GaMg<sub>2</sub>PN<sub>4</sub> in Pmn2<sub>1</sub>, no. 31, (110)-oriented surface, from the bulk band edges
functional: ML-r2SCAN meta-GGA
ionization potential: 4.37 eV

Au<sub>3</sub>AlTe<sub>2</sub> in R-3m, no. 166, (0001)-oriented surface, from the bulk band edges
functional: ML-HSE06 hybrid DFT
ionization potential: 5.30 eV

TeGe<sub>2</sub>Se<sub>6</sub> in P-1, no. 2, (101)-oriented surface, from the bulk band edges
functional: ML-r2SCAN meta-GGA
ionization potential: 5.66 eV

Sn<sub>2</sub>CaP<sub>2</sub> in P6<sub>3</sub>/mmc, no. 194, (10-10)-oriented surface, from the bulk band edges
functional: ML-r2SCAN+rVV10
ionization potential: 3.36 eV